Within ML-HSE06+D3, As2OSeS (P-1) is found to have a static dielectric constant of 11.6. Within ML-r2SCAN+U and PBEsol+U, orthorhombic Nb$_2$Ti$_3$FeO$_{12}$ (#65) is found to have a static dielectric constant of 114. Within ML-r2SCAN+D4, tetragonal In$_2$SrBaO$_5$ (#115) is found to have a static dielectric constant of 19.4. Within ML-r2SCAN+U and HSE06, monoclinic Ti$_3$NiBi$_2$Pb$_2$O$_{12}$ (#6) is found to have a static dielectric constant of 62.1. ZnAl2Te4 (I-4) was studied in ML-HSEsol, where its static dielectric constant equals 9.4. Within ML-HSEsol, monoclinic Ga$_2$Hg$_3$Se$_2$Cl$_4$ (#12) is found to have a static dielectric constant of 10.2. Within ML-r2SCAN and r2SCAN+rVV10, monoclinic FeScSrTe$_3$ (#8) is found to have a static dielectric constant of 19.5. GaAlSeS (R3m) was studied in ML-r2SCAN and PBEsol+U, where its static dielectric constant equals 8.4. monoclinic In$_5$Y$_5$As$_6$O$_6$ (#12) was studied in ML-r²SCAN, where its static dielectric constant equals 27.2. tetragonal MnCs$_2$F$_5$ (#123) was studied in ML-r2SCAN+U and HSE06, where its static dielectric constant equals 6.10. Gd2SCl4 (C2/c) was studied in ML-r²SCAN, where its static dielectric constant equals 13.3. monoclinic Mn$_2$MgNa$_2$O$_6$ (#12) was studied in ML-r2SCAN+U and HSE06, where its static dielectric constant equals 10.1. Within ML-r2SCAN and r2SCAN+rVV10, rhombohedral Ba$_4$OCl$_6$ (#146) is found to have a static dielectric constant of 7.7. Within ML-r2SCANh, rhombohedral Ta$_2$CaO$_6$ (#166) is found to have a static dielectric constant of 27.6. Ca3FeSi2O8 (Pmc21) was studied in ML-r2SCAN+U, with HSE06's ε∞, where its static dielectric constant equals 9.1. Within ML-r²SCAN, C8H4KNO2 (P21/c) is found to have a static dielectric constant of 4.65. Within ML-r2SCAN+U, with HSE06's ε∞, monoclinic Cu$_7$Ba$_5$K$_7$O$_{12}$ (#12) is found to have a static dielectric constant of 10.5. Within ML-r²SCAN, La4Si2SO13 (Fdd2) is found to have a static dielectric constant of 14.0. Within ML-r2SCAN and r2SCAN+rVV10, rhombohedral ScY$_3$S$_6$ (#146) is found to have a static dielectric constant of 15.2. Within ML-r2SCAN+U and HSE06, Y7Cu16MoO32 (C2) is found to have a static dielectric constant of 13.9. orthorhombic InAsS$_3$ (#36) was studied in ML-r2SCAN and r2SCAN+rVV10, where its static dielectric constant equals 37.5. trigonal Ra$_2$H$_3$Br (#164) was studied in ML-r2SCAN and HSE06, where its static dielectric constant equals 10.2. monoclinic Rb$_4$Si$_3$Ag$_2$O$_9$ (#8) was studied in ML-PBEsol+U, where its static dielectric constant equals 7.2. Within ML-r2SCAN+U and HSE06, cubic Nb$_2$Fe$_2$Cu$_3$CaO$_{12}$ (#201) is found to have a static dielectric constant of 58.3. monoclinic Ni$_2$VTiRaP$_2$O$_{13}$ (#8) was studied in ML-r2SCAN and HSE06, where its static dielectric constant equals 13.9. Within ML-r2SCAN and HSE06, orthorhombic Ga$_2$Se$_5$ (#18) is found to have a static dielectric constant of 11.5. rhombohedral InCl$_3$ (#148) was studied in ML-r2SCAN+U+rVV10 and HSE06, where its static dielectric constant equals 5.81. hexagonal ordered B$_2$Se$_{1.5}$S$_{1.5}$ (#190) was studied in ML-r2SCAN and r2SCAN+rVV10, where its static dielectric constant equals 5.57. Na2CoMn3O8 (C2/c) was studied in ML-r2SCAN+U and HSE06, where its static dielectric constant equals 9.9. Within ML-r2SCAN and r2SCAN+rVV10, orthorhombic ScTlP$_2$S$_6$ (#43) is found to have a static dielectric constant of 11.3. trigonal Eu$_2$SiH$_3$I$_4$F (#164) was studied in ML-PBEsol+U, where its static dielectric constant equals 12.9. Within ML-r²SCAN, Li2SnO3 (C2/c) is found to have a static dielectric constant of 20.1.